We used a machine-learned model to estimate what the named method would give for every value below; these are not calculations or measurements. Some random noise has been added.

The estimated HSE06 number for the binding energy (positive if they attract) (between neutral defects) of Cl on Si's site next to interstitial Pd in diamond cubic Si (Fd-3m) is about 1.85 eV.
Next is substitutional molybdenum next to substitutional zirconium in diamond-cubic germanium, where estimated HSE06 puts the binding energy (positive if they attract) (between neutral defects) at 1.6 eV.
For the complex formed when one Au atom in an interstitial position joins the Te2V complex in diamond-cubic Ge (Fd-3m), estimated HSE06 gives the interstitial binding energy (relative to the existing neutral cluster and a distant neutral interstitial, positive if bound) as about 3.1 eV.
If estimated HSE06 is used for germanium containing interstitial Mo attached to the B2V complex, the resulting neutral-interstitial binding energy is 4.6 eV.
Question: For the Au interstitial added to a complex of one vacancy and three B on adjoining lattice sites in diamond cubic silicon (Fd-3m, cubic) (remark: all defects neutral), what is the interstitial-to-cluster binding energy in estimated HSE06? Answer: about 4.63 eV.
As for a substitutional Sc impurity at the Ge site complexed with a substitutional Fe impurity at the Ge site in zincblende SiGe (an ordered alloy), the association energy for neutral defects (energy cost of separating the pair) with estimated HSE06 comes out at 0.64 eV.
Estimated HSE06 predicts the complex binding energy (> 0 is attractive) for neutral pair from neutral constituents for the Co–Ag complex (Co_Si–Ag_i) in silicon-I to be 1.83 eV.
Property: binding energy E$_{b}$ (neutral defects, positive means attraction); system: the P–Mn complex (P$_\text{Si}$–Mn$_\text{Si}$) in zincblende SiGe (chemically ordered alloy); estimated HSE06 value: 1.6 eV.
The estimated HSE06 result for the E_bind for neutral pair from neutral constituents (isolated defects minus complex) of a substitutional lithium atom adjacent to platinum at an interstitial site (Li_Ge–Pt_i) in germanium is about 3.09 eV.
The short answer is that the estimated HSE06 binding energy of the complex (isolated defects minus complex) for neutral pair from neutral constituents for Y_Ge–Zr_Ge in Ge is 2.1 eV.
Our estimated HSE06 estimate of the E_b (positive if bound) for neutral defects for the (Cl_Ge–Pd_Ge) defect complex in α-Ge is about 1.60 eV.
Within estimated HSE06, the binding energy of the complex (neutral pair from neutral constituents, energy cost of separating the pair) for Hᵢ–Y_Ge in zinc-blende Si₀.₅Ge₀.₅ (modeled as an ordered alloy) comes to 2.4 eV.
With the estimated HSE06 functional, the incremental interstitial binding energy for interstitial Zn trapped by the dopant-decorated vacancy GaV in diamond-cubic germanium (Fd3̄m, No. 227) (remark: all defects neutral) works out to 4.1 eV.
Applied to a Cl<sub>Ge</sub>-Cr<sub>Ge</sub> pair in diamond-cubic germanium (No. 227), estimated HSE06 gives the pair binding energy (neutral pair from neutral constituents, energy released on pairing) as 1.82 eV.
